# ML estimates for known or invented materials (not calculations)

Ac16F8Br6ISe12 (P-1, triclinic); ML-r2SCAN+rVV10; estimated energy gap 0.0 eV
Pt3Pb/amorphous silica; ML-r2SCAN meta-GGA (remark: a learned potential made the glass; this method failed a lab check); effective work function (EWF) 4.3 eV
RbClO4 (I41/a), O vacancy; ML-r2SCAN with HSE06 band edges (remark: further charges may be stable); (1+/0) level relative to the valence band maximum 1.5 eV
SrZnB2O5 (C2); ML-r2SCAN meta-GGA; hole effective mass mh* 3.1 m_0